ML estimates for known or invented materials (not first-principles results).

* InGaO3(11-20) (P6_3/mmc)/Si(110) (Fd-3m): ML-r2SCAN+rVV10 with HSE06 band edges valence band offset E_v(InGaO3) − E_v(Si) -3.01 eV